Every entry in this file is a machine-learned estimate of what the listed functional would return, not a calculated or measured result. Some random noise has been added.

Surrogate r2SCAN meta-GGA | a single Sc interstitial in the interfacial region of ScPt/Si (111) (remark: an idealized interface) | segregation energy per atom (most stable interface position minus a position inside the semiconductor) | about -2.2 eV
Using surrogate HSE06 hybrid DFT, we find that the binding energy of the complex (neutral defects, energy released on pairing) for substitutional Cl on the O site paired with Sc at an interstitial site in sinoite (Si2N2O) is -0.50 eV.
When Ta-ended tungsten carbide-structured TaN (0001) covered first with 9.4 atoms of H per square nanometre and then with Cr (110) (remark: this method has passed no lab check, and failed one on pairs that react) is treated with surrogate r²SCAN+rVV10, the relaxed work of separation (impurity left on the energetically preferred surface) is 3.7 J m-2.
For Br on O's site next to P on O's site in alpha-quartz GeO2 (P3121), the binding energy of the complex (neutral pair from neutral constituents, isolated defects minus complex) expected from surrogate HSE06 hybrid DFT is about 3.1 eV.
Within the surrogate HSE06 hybrid DFT approximation, the trapping energy (energy released when the neutral cluster binds one more neutral interstitial) for the Na_i defect trapped by the dopant-decorated vacancy Al3V in Si-I takes the value 1.8 eV.
When one Ga atom in place of a host Si atom placed at the ScPt3-on-Si (001) interface (remark: an idealized interface) is treated with surrogate r2SCAN meta-GGA, the segregation energy (negative when the best interface site is more stable than a site inside the semiconductor) is about -1.3 eV.
System: the Cu_i defect in the interfacial region of Sc0.9Si0.1O1.55/Ge (001) (remark: an idealized interface; a learned potential made the glass); functional: surrogate r2SCAN meta-GGA; segregation energy per atom (most stable interface position minus a position inside the semiconductor): about -1.3 eV.
The complex binding energy (neutral pair from neutral constituents, isolated defects minus complex) obtained with surrogate HSE06 hybrid DFT for a native B interstitial complexed with a vanadium interstitial defect in hexagonal BN is 3.0 eV.
Note that the surrogate r2SCAN meta-GGA separation energy per unit area (after relaxation, impurity kept on the side that minimizes the energy) for β-gallia-structured Ga2O3 (100) coated with Sn (100), with Cl impurities at 9.8e14 cm⁻² at the boundary (remark: not checked against measurements) is about 0.1 J m-2.
With surrogate HSE06 hybrid DFT, the E_bind (energy cost of separating the pair) for neutral pair from neutral constituents for the chromium–nitrogen complex (Cr(i)–N(O)) in bixbyite In2O3 (Ia-3, no. 206) is 3.4 eV.
The entry for P at a site normally held by Si at the Si (001) face beneath a layer of HfGe2 (remark: an idealized interface) records the surrogate r2SCAN meta-GGA bulk-to-interface segregation energy as about -0.5 eV.
Next is a complex of nickel on the aluminum site and sulfur on the oxygen site (NiAl–SO) in θ-alumina (C2/m), where surrogate HSE06 hybrid DFT puts the binding energy (positive if they attract) (between neutral defects) at 1.8 eV.
The value we adopt for the surrogate HSE06 hybrid DFT complex binding energy (neutral defects, > 0 is attractive) of a nearest-neighbor Mn_i–V_Ti pair in rutile (TiO2) is 7.2 eV.
With the surrogate r2SCAN meta-GGA functional, the separation energy per unit area (after relaxation, impurity kept on the side that minimizes the energy) for Mo (110) on TiN (110) with 0.86 ML of H trapped beneath the film (remark: not checked against measurements) works out to about 1.8 J m-2.
With surrogate HSE06 hybrid DFT, the binding energy E_b (neutral pair from neutral constituents, isolated defects minus complex) for Ba on Si's site next to S on Si's site in diamond cubic Si (Fd-3m) is 3.1 eV.
Result for interstitial Li held at a complex of one vacancy and two N on adjoining lattice sites in diamond cubic Si (Fd-3m, #227), surrogate HSE06 hybrid DFT level, attachment energy (one extra neutral interstitial joining a neutral cluster, positive if bound): 2.0 eV.
At the surrogate HSE06 hybrid DFT level, the complex binding energy (neutral defects, > 0 is attractive) for Cu in an interstitial position next to a vanadium-for-Si substitution in 3C-CSi (F-43m) is about 0.98 eV.
